Estimates, from a fitted model

# ML-estimated compression modulus [GPa]; ML-estimated Debye θ [kelvin]; ML-estimated formation enthalpy per atom [eV atom⁻¹]
BaDy2MgO5 (space group Pnma, no. 62): 127 409 -3.53
BN0.75P0.25: 256 1334 -1.04
Sc0.7Ti0.3Al3: 93 576 -0.44
I2O7: 28.2 275 -0.14
GdMnTe3: 44.2 189 -1.03
Au0.03Pd0.97Te2: 64 206 -0.31
In0.539Nb2.7V0.3Te4: 74 213 -0.55
Mn0.67Sb0.33O2: 193 607 -1.81
Mg3Si2Ni3: 107 468 -0.41
LaV2Co4O11: 124 450 -2.17
CSe2: 5.8 107 0.55
Sm5Lu3O12: 148 381 -3.83
KBe12: 85 981 0.04
ZrSn3: 81 262 -0.45
La3IO4: 63 268 -3.54
CaCeFe2Pd2: 89 226 -0.41
Er2Ti4N6C (space group P2_1/c, no. 14): 213 629 -1.67
Bi2V2O7: 97 339 -1.96
Gd3Te4: 53 188 -1.61
Ni0.95Cd0.05SO4: 78 521 -1.52
In1.96Ru0.04O3: 179 421 -1.88
Er3SmCr4O12: 202 528 -3.21
Zr3Ge2C: 151 454 -0.94
V0.99Nb0.01Se2: 45.6 208 -0.77
CaCo7O12: 222 627 -1.46
Pr2Cu2Si2O9: 126 459 -2.82
TiZrSnC: 149 441 -0.83
Au4Zn5: 119 207 -0.24
Pt2SiPd: 227 274 -0.63
MnIn2O5: 195 456 -1.90
AlErO3: 211 598 -3.77
NaGe4As3O12: 43.4 355 -1.70